Estimates, from a fitted model

For each compound: ML-estimated formation enthalpy [eV per atom]; ML-estimated Debye temperature [kelvin]
NbRh$_{0.8}$Mn$_{1.2}$ (space group P6$_3$/mmc): -0.29, 360
K$_2$NaNdCl$_6$: -2.4, 210
Br$_6$GaSb: -0.8, 130
Ag$_3$Pb (space group Pmmn): 0.01, 170
NaTlSe$_2$: -0.66, 160
La$_5$As$_3$ (space group P6$_3$/mcm): -1.3, 220
O$_7$V$_5$Zn: -2.3, 560
Ba0.8Ca0.2F2: -4.2, 310
Fe3Te4: -0.16, 190
CuTe$_3$P (space group P4$_2$/mnm): -0.06, 160
Na$_3$O$_4$ (space group P4$_2$/mbc): -1.2, 410
Rb$_4$ZnBr$_6$: -1.8, 130
K$_2$HC$_3$N$_5$: -0.20, 270
SrCeBeS$_4$: -2.0, 310
BaSbCl$_5$: -1.8, 170
Pd$_3$Pt: -0.03, 270
ZrCu2: -0.17, 310
K$_2$PtH$_4$: -0.42, 200
Tb4Si6Hg3O21: -2.9, 370
Hg$_3$AsIO$_4$: -0.80, 160
Cr$_{23}$N$_6$: -0.24, 560
Ru2OsSn: 0.00, 330
IO: -0.22, 150
Al$_4$Zn$_2$Bi$_2$O$_{11}$: -2.5, 440